Estimated by a model fitted to DFT

At the ML-r2SCAN level, Au_i migration in silicon (-1 charge state) shows a migration barrier of 0.54 eV.
According to ML-estimated HSE06, N at the O position neighboring a Mn interstitial in zinc(II) oxide (remark: shallow levels aren't counted) has a (2+/1+) defect level above the top of the valence band of 1.29 eV.
According to surrogate HSE06, interstitial F next to interstitial Si in alpha-quartz SiO2 in P3221 has an E_b (positive means attraction) for neutral defects of 4.34 eV.
At the estimated HSE06 level, Ga-vacancy-assisted migration of Ga-site W in gallium(III) phosphide (-2 charge state) shows a migration barrier of 2.46 eV.
According to ML-estimated r2SCAN, Sn_i migration in bulk 2H-tungsten diselenide (+1 charge state) has a migration barrier of 1.32 eV.
At the ML-HSE06 level, Ti at the Sc position neighboring W at the Sc position in C-type scandia (remark: shallow levels aren't counted) shows a (1+/0) defect level above the top of the valence band of 4.51 eV.
At the ML-HSE06 level, Ca at the B position neighboring Si at the B position in h-boron nitride in P6_3/mmc, hexagonal shows an E_b (positive means attraction) for (Ca_B-Si_B)[1+] formed from Ca_B[0] + Si_B[1+] of 0.87 eV.
According to surrogate HSE06, Li at the Hf position neighboring W at the Hf position in monoclinic hafnia (remark: shallow levels aren't counted) has a (3-/4-) defect level above the top of the valence band of 5.62 eV.
According to ML-estimated HSE06, As at the Zn position neighboring a Ga antisite on the Zn site in IGZO in P2/m, monoclinic (compositionally ordered alloy) (remark: shallow levels aren't counted) has a (4+/3+) defect level below the bottom of the conduction band of 1.66 eV.
At the ML-HSE06 level, C at the Ga position neighboring Ca at the Ga position in gallium(III) nitride (remark: shallow levels aren't counted) shows a (1+/0) defect level above the top of the valence band of 0.83 eV.
According to ML-predicted HSE06, Si at the As position neighboring a Ni interstitial in gallium(III) arsenide has an E_b (positive means attraction) for neutral defects of 0.79 eV.
At the ML-HSE06 level, As at the Te position neighboring Si at the Cd position in cadmium telluride shows an E_b (positive means attraction) for (As_Te-Si_Cd)[1+] formed from As_Te[1-] + Si_Cd[2+] of 0.96 eV.
At the ML-predicted HSE06 level, Cl at the As position neighboring Nb at the Al position in aluminum arsenide shows an E_b (positive means attraction) for E_F = E_v + E_g/2 of 0.64 eV.
According to ML-estimated HSE06, I on N's site next to N on O's site in Si2N2O in Cmc21 has an E_b (positive means attraction) for (I_N-N_O)[1+] formed from I_N[2+] + N_O[1-] of 1.65 eV.
According to estimated HSE06, Bi on Ge's site next to N on Ge's site in diamond-cubic Ge in Fd-3m has an E_b (positive means attraction) for neutral defects of 1.69 eV.
According to surrogate HSE06, N at the O position neighboring Te at the O position in α-aluminum oxide has an E_b (positive means attraction) for n-type limit, E_F = E_c of 0.15 eV.
At the ML-estimated r2SCAN level, vanadium migration by the interstitial mechanism in AlN in P63mc (wurtzite, charge +1) shows a migration barrier of 2.37 eV.
According to ML-r2SCAN, N_i migration in rutile germania (+2 charge state) has a migration barrier of 1.26 eV.
According to ML-estimated HSE06, In at the C position neighboring a Si antisite on the C site in 4H-silicon carbide has an E_b (positive means attraction) for (In_C-Si_C)[3+] formed from In_C[2+] + Si_C[1+] of 0.72 eV.
According to ML-predicted HSE06, As at the N position neighboring Ge at the Si position in beta-silicon nitride in P6_3/m, hexagonal has an E_b (positive means attraction) for (As_N-Ge_Si)[2-] formed from As_N[0] + Ge_Si[2-] of 1.03 eV.
According to ML-estimated HSE06, C at the O position neighboring Ge at the Sn position in cassiterite (stannic oxide) (remark: shallow levels aren't counted) has a (6+/4+) defect level below the bottom of the conduction band of 1.84 eV.
At the ML-HSE06 level, Lu at the Ga position neighboring Mg at the Ga position in beta-gallium(III) oxide in C2/m, monoclinic shows an E_b (positive means attraction) for (Lu_Ga-Mg_Ga)[0] formed from Lu_Ga[0] + Mg_Ga[0] of 0.1 eV.
At the ML-estimated HSE06 level, Al at the Cu position neighboring Zn at the Cu position in copper(I) oxide in Pn-3m, cubic shows an E_b (positive means attraction) for (Al_Cu-Zn_Cu)[1+] formed from Al_Cu[0] + Zn_Cu[1+] of 0.29 eV.
At the ML-estimated HSE06 level, Al at the Zr position neighboring a Fe interstitial in monoclinic zirconium dioxide shows an E_b (positive means attraction) for (Al_Zr-Fe_i)[1+] formed from Al_Zr[1-] + Fe_i[2+] of 1.4 eV.